Output of a DFT surrogate for known or invented materials (not first-principles results).

Calculations on the cubic ScAl3 (111)/cubic CdTe (110) interface with ML-r2SCAN+rVV10 (remark: this method failed a lab check) yield a separation work of 0.9 J m⁻².
Calculations on the orthorhombic RuAs2 (101)/cubic Mo3Al2C (110) interface with ML-r2SCAN+rVV10 (remark: this method failed a lab check) yield a separation work of 3.4 J m⁻².
With ML-r2SCAN+rVV10, we obtain for the cubic YRh2 (110)/CAs3 (001) (P2_1/m) interface (remark: this method failed a lab check) a separation work of 2.4 J m⁻².
Calculations on the cubic Na2S (111)/hexagonal Ru (0001) interface, lattice match 3 with ML-r2SCAN+rVV10 (remark: this method failed a lab check) yield a separation work of 1.0 J m⁻².
With ML-r2SCAN+rVV10, we obtain for P4/nmm SnO(001) on Cmcm BaPd(010) (remark: this method failed a lab check) a separation work of 0.6 J m⁻².
Calculations on the orthorhombic Co2Si (001)/cubic Ca2Ta2O7 (100) interface with ML-r2SCAN+rVV10 (remark: this method failed a lab check) yield a separation work of 1.3 J m⁻².
With ML-r2SCAN+rVV10, we obtain for Fm-3m NaCl(110) on P63/mmc MoS2(0001) (remark: this method failed a lab check) a separation work of 0.2 J m⁻².
With ML-r2SCAN+rVV10, we obtain for the tetragonal MnO2 (100)/cubic NiO (100) interface (remark: this method failed a lab check) a separation work of 1.6 J m⁻².
With ML-r2SCAN+rVV10, we obtain for the rhombohedral Mo3Te4 (10-11)/cubic AuZn (100) interface (remark: this method failed a lab check) a separation work of 1.2 J m⁻².
With ML-r2SCAN+rVV10, we obtain for P-4m2 Ga2AsP(100) [zincblende (110)] on P-3m1 SrMg2N2(0001) (remark: this method failed a lab check) a separation work of 0.9 J m⁻².
With ML-r2SCAN+rVV10, we obtain for Fddd TiSi2(111) on I4/mmm BaO2(110) (remark: this method failed a lab check) a separation work of 1.6 J m⁻².
With ML-r2SCAN+rVV10, we obtain for Fd-3m Ca2Ta2O7(110) on P63/mmc CuAlO2(11-20) (remark: this method failed a lab check) a separation work of 1.1 J m⁻².